A machine-learned model estimated all of the following values to approximate the stated functional; they are not calculations or measurements. Some random noise has been added.

The estimated HSE06 stepwise interstitial binding energy for one C atom in an interstitial position bound to a cluster of three Be substituted next to a vacancy in silicon (remark: all defects neutral) is about 3.64 eV.
Modelling Al at an interstitial site and the Cu_i defect side by side in SiGe (F-43m) with estimated HSE06, one finds that the binding energy (energy released when two neutral defects form a neutral pair) is 0.75 eV.
The estimated HSE06 value of the total binding energy for the GaNV cluster in Ge (remark: all defects neutral) is 2.2 eV.
For reference, the estimated HSE06 interstitial trapping energy (energy before capture minus energy after, neutral charge states throughout) for silicon containing interstitial Ni attached to the vacancy-dopant cluster Al2V is 2.2 eV.
For reference, the estimated HSE06 interstitial detachment energy (cost of moving the added interstitial far from the cluster, all species neutral) for the complex formed when a single W interstitial joins a monovacancy with four In substituted in its first shell in Si is about 1.2 eV.
Property: incremental binding energy (separate cluster and interstitial minus the combined complex, all neutral); system: the complex formed when the Mn_i defect joins a vacancy whose nearest neighbours include one In in silicon; estimated HSE06 value: 2.6 eV.
We consider the dopant-decorated vacancy ZnBeV in Ge, for which the estimated HSE06 total binding energy (neutral cluster relative to all its separate neutral parts, positive if bound) is about 1.5 eV.
The estimated HSE06 number for the binding energy of the nearest-neighbour pair of an extra Pd atom between lattice sites and the Ti-on-Si substitution in Si (Fd-3m) (remark: all defects neutral) is 2.28 eV.
The interstitial-to-cluster binding energy that estimated HSE06 assigns to Si (Fd-3m) containing a single Zr interstitial attached to the Ge4V complex (remark: all defects neutral) is 3.04 eV.
System: a pair of adjacent defects in silicon comprising Mo on a host lattice site and Ru at an interstitial site; functional: estimated HSE06; pair binding energy (energy of the isolated neutral defects minus that of the neutral pair): 1.8 eV.
The estimated HSE06 prediction for the binding energy (drop in energy from two distant neutral defects to one neutral pair) of substitutional La on the Ge site next to an interstitial Hf atom in SiGe (F-43m) is 2.41 eV.
The estimated HSE06 neutral-state binding energy for interstitial Fe adjacent to substitutional Cu on the Ge site in SiGe is 2.0 eV.
For the pair dissociation energy (energy needed to split the neutral pair into isolated neutral defects) for the H_Si substitutional defect adjacent to W on the Ge sublattice in SiGe (F-43m), the estimated HSE06 value is 1.97 eV.
Note that the estimated HSE06 defect-pair binding energy (all species neutral, positive for attraction) for the nearest-neighbour configuration of the vanadium-on-Si substitution and interstitial N in Si (Fd-3m) is 2.6 eV.
The short answer is that the estimated HSE06 defect-defect binding energy for substitutional S on the Si site in the first coordination shell of one Na atom in an interstitial position in SiGe (F-43m) (remark: all defects neutral) is 0.82 eV.
The estimated HSE06 prediction for the pair stabilization energy (energy saved by combining two neutral defects into a neutral complex) of Au at an interstitial site adjacent to a single Ca atom replacing Si in silicon is 2.4 eV.
